Task: estimate the ML-r2SCAN+rVV10 with HSE06 band edges result for a palladium(111) coating on zinc oxide (10−10).
Answer: n-type SBH 0.67 eV

Q: What does ML-r2SCAN+rVV10 with HSE06 band edges give for an antimony(0001) coating on yttrium fluoride (001)?
A: The n-type SBH is 4.66 eV.

Task: estimate the ML-r2SCAN+rVV10 with HSE06 band edges result for a niobium(110) coating on magnesium oxide (110).
Answer: n-type SBH 2.41 eV

Task: estimate the ML-r2SCAN+rVV10 with HSE06 band edges result for Ru(0001) on LiYF4(112) (scheelite structure).
Answer: n-type SBH 4.23 eV

Q: What does ML-r2SCAN+rVV10 with HSE06 band edges give for Pt(001) on LaInO3(100) (orthorhombic perovskite structure)?
A: The n-type SBH is 2.04 eV.

Q: What does ML-r2SCAN+rVV10 with HSE06 band edges give for a tungsten(110) coating on rutile-type germanium dioxide (110)?
A: The n-type SBH is 0.77 eV.

Q: What does ML-r2SCAN+rVV10 with HSE06 band edges give for a silver(111) coating on magnesium carbonate (10−14)?
A: The n-type SBH is 2.68 eV.

Q: What does ML-r2SCAN+rVV10 with HSE06 band edges give for Ir(001) on Sn-ended SrSnO3(010) (orthorhombic perovskite structure)?
A: The n-type SBH is 1.37 eV.

Q: What does ML-r2SCAN+rVV10 with HSE06 band edges give for a palladium(001) coating on lithium chloride (110)?
A: The n-type SBH is 4.14 eV.

Task: estimate the ML-r2SCAN+rVV10 with HSE06 band edges result for a molybdenum(110) coating on zinc blende-type boron nitride (110).
Answer: n-type SBH 3.23 eV

Q: What does ML-r2SCAN+rVV10 with HSE06 band edges give for a CuPd(110) coating on lithium phosphate (110)?
A: The n-type SBH is 4.96 eV.

Q: What does ML-r2SCAN+rVV10 with HSE06 band edges give for Ru(0001) on Ga2O3(010) (β-gallia structure)?
A: The n-type SBH is 1.14 eV.